Surrogate-model predictions

With surrogate DFT-HSE06, we obtain for an Y–Ga defect pair (YSi–GaHf) in hafnon (HfSiO<sub>4</sub>) (remark: shallow levels aren't counted) an E(2−/4−) - E<sub>VBM</sub> of 7 eV. With ML-DFT-HSE06, we obtain for a Ta–O defect pair (TaGa–OGa) in β-Ga<sub>2</sub>O<sub>3</sub> (C2/m) an E<sub>bind</sub> (n-type limit, E<sub>F</sub> = E<sub>c</sub>, isolated defects minus complex) of 2.01 eV. Calculations on a S–Hf defect pair (SN–HfB) in B1 N1 (F-43m) with estimated DFT-HSE06 yield an E<sub>bind</sub> ((Hf<sub>B</sub>-S<sub>N</sub>) (q = +1) from Hf<sub>B</sub> (q = 0) + S<sub>N</sub> (q = +1), isolated defects minus complex) of 0.15 eV. Calculations on a Ga–Au defect pair (GaSi–AuSi) in 4H-SiC with estimated DFT-HSE06 yield an E<sub>bind</sub> ((Au<sub>Si</sub>-Ga<sub>Si</sub>) (q = -3) from Au<sub>Si</sub> (q = -2) + Ga<sub>Si</sub> (q = -1), isolated defects minus complex) of -0.72 eV. Calculations on a W–Sc defect pair (WAl–ScAl) in wurtzite AlN (P6<sub>3</sub>mc) with ML-predicted DFT-HSE06 yield an E<sub>bind</sub> (p-type limit, E<sub>F</sub> = E<sub>v</sub>, isolated defects minus complex) of -0.04 eV. With surrogate DFT-HSE06, we obtain for N on O's site next to interstitial N in monoclinic HfO2 (P21/c) (remark: shallow levels aren't counted) an E(2+/+) - E<sub>VBM</sub> of 2.11 eV. Calculations on a Re–Ca defect pair (ReAl–CaAl) in α-Al<sub>2</sub>O<sub>3</sub> with ML-estimated DFT-HSE06 (remark: shallow levels aren't counted) yield an E(−/2−) - E<sub>VBM</sub> of 6.94 eV. With surrogate DFT-HSE06, we obtain for interstitial Co next to interstitial Cu in wurtzite GaN (P63mc) an E<sub>bind</sub> (neutral defects, isolated defects minus complex) of 1.24 eV. Calculations on a Si–F defect pair (SiO–FO) in anatase TiO<sub>2</sub> (I4<sub>1</sub>/amd) with ML-predicted DFT-HSE06 yield an E<sub>bind</sub> ((F<sub>O</sub>-Si<sub>O</sub>) (q = +5) from F<sub>O</sub> (q = +1) + Si<sub>O</sub> (q = +4), isolated defects minus complex) of -0.04 eV. With estimated DFT-HSE06, we obtain for a Li–K defect pair (Li<sub>i</sub>–K<sub>i</sub>) in alpha-quartz SiO<sub>2</sub> (P3<sub>2</sub>21) (remark: shallow levels aren't counted) an E(2+/0) - E<sub>VBM</sub> of 5.03 eV. With surrogate DFT-HSE06, we obtain for a Re–Al defect pair (ReHf–AlZr) in Hf1 O4 Zr1 (Pc) (ordered alloy) (remark: shallow levels aren't counted) an E(2−/3−) - E<sub>VBM</sub> of 4.94 eV. With estimated DFT-HSE06, we obtain for a Be–Sb defect pair (Be<sub>i</sub>–Sb<sub>Si</sub>) in diamond cubic Si an E<sub>bind</sub> (E<sub>F</sub> = E<sub>v</sub> + E<sub>g</sub>/2, isolated defects minus complex) of 0.37 eV.